# Predictions of a model fitted to DFT for materials that may not exist (not first-principles results)

ZrFe3Sn2 (Pmmn)
functional: ML-r2SCAN meta-GGA
modulus of rigidity: 48.7 GPa

Au3 Mo2 Te7 Zr1 (No. 12)
functional: ML-r2SCAN+rVV10
modulus of rigidity: 21.9 GPa

As3 Ca3 Cu3 Hg2 (No. 129)
functional: ML-r2SCAN meta-GGA
modulus of rigidity: 27.4 GPa

C1 Ga1 Nb1 Ta1 (No. 186)
functional: ML-r2SCAN meta-GGA
modulus of rigidity: 117 GPa

Ca4In8Cu8Si5S15 (P1)
functional: ML-r2SCAN+rVV10
modulus of rigidity: 25.6 GPa

Co7 Lu4 Si6 (No. 229)
functional: ML-r2SCAN meta-GGA
modulus of rigidity: 109 GPa

Sc12Tc21NO11 (Pm-3m)
functional: ML-r2SCAN meta-GGA
modulus of rigidity: 110 GPa

LiAlO2 (Pna21)
functional: ML-r2SCAN meta-GGA
modulus of rigidity: 63 GPa

Ca1 Mg1 Nb1 (No. 129)
functional: ML-r2SCAN meta-GGA
modulus of rigidity: 23.1 GPa

C13H8AgF3N4O3Te2 (No. 2)
functional: ML-r2SCAN+rVV10
modulus of rigidity: 6.6 GPa

As3 Mn5 Rh1 Tm2 (No. 148)
functional: ML-r2SCAN meta-GGA
modulus of rigidity: 48.7 GPa

Al1 H4 Zr1 (No. 166)
functional: ML-r2SCAN meta-GGA
modulus of rigidity: 48.9 GPa